# A fitted model's guesses for known or invented materials (not simulated directly)

[ML-DFT-r2SCAN] amorphous MgTiTaSiOx (Mg:Ti:Ta:Si = 55:21:21:3) (remark: a learned potential made the glass): per-atom formation energy = -2.94 eV atom⁻¹
[ML-r2SCAN+D3] amorphous Ga–Sb–Te (7 at.% Ga, 29 at.% Sb and 64 at.% Te) (remark: a learned potential made the glass): per-atom formation energy = -0.04 eV atom⁻¹
[ML-DFT-r2SCAN] amorphous S54Mg46 oxynitride with 22% N (remark: a learned potential made the glass): per-atom formation energy = -2.15 eV atom⁻¹
[ML-r2SCAN+D3] amorphous Si–Sb–Te–S (9 at.% Si, 45 at.% Sb, 37 at.% Te and 9 at.% S) (remark: a learned potential made the glass): per-atom formation energy = -0.01 eV atom⁻¹
[ML-DFT-r2SCAN] amorphous Ge-O-N (N/(N+O) = 0.12) (remark: a learned potential made the glass): per-atom formation energy = -1.89 eV atom⁻¹
[ML-DFT-r2SCAN] amorphous SiSrTiTaOx (Si:Sr:Ti:Ta = 52:33:9:6) (remark: a learned potential made the glass): per-atom formation energy = -3.11 eV atom⁻¹
[ML-r2SCAN+D3] amorphous Ge–Si–Te–S (28 at.% Ge, 17 at.% Si, 40 at.% Te and 15 at.% S) (remark: a learned potential made the glass): per-atom formation energy = -0.05 eV atom⁻¹
[ML-r2SCAN+D3] amorphous Ga–Ge–Te (9 at.% Ga, 19 at.% Ge and 72 at.% Te) (remark: a learned potential made the glass): per-atom formation energy = -0.01 eV atom⁻¹
[ML-DFT-r2SCAN] amorphous Al92Ta8 oxide (remark: a learned potential made the glass): per-atom formation energy = -3.09 eV atom⁻¹
[ML-DFT-r2SCAN] amorphous As58Al42 oxynitride with 12% N (remark: a learned potential made the glass): per-atom formation energy = -2.21 eV atom⁻¹
[ML-r2SCAN+D3] amorphous Ge–Si–As–S (21 at.% Ge, 8 at.% Si, 48 at.% As and 23 at.% S) (remark: a learned potential made the glass): per-atom formation energy = -0.07 eV atom⁻¹
[ML-r2SCAN+D3] amorphous Si–Te–Se (14 at.% Si, 44 at.% Te and 42 at.% Se) (remark: a learned potential made the glass): per-atom formation energy = -0.09 eV atom⁻¹
[ML-DFT-r2SCAN] amorphous Mg53Sb47 oxynitride with 11% N (remark: a learned potential made the glass): per-atom formation energy = -2.10 eV atom⁻¹
[ML-DFT-r2SCAN] amorphous SiAlYOx (Si:Al:Y = 56:25:19) (remark: a learned potential made the glass): per-atom formation energy = -3.13 eV atom⁻¹
[ML-r2SCAN+D3] amorphous Ge–Te–Se (13 at.% Ge, 10 at.% Te and 77 at.% Se) (remark: a learned potential made the glass): per-atom formation energy = -0.02 eV atom⁻¹
[ML-r2SCAN+D3] amorphous Al–Ge–Se–S (10 at.% Al, 45 at.% Ge, 32 at.% Se and 13 at.% S) (remark: a learned potential made the glass): per-atom formation energy = -0.26 eV atom⁻¹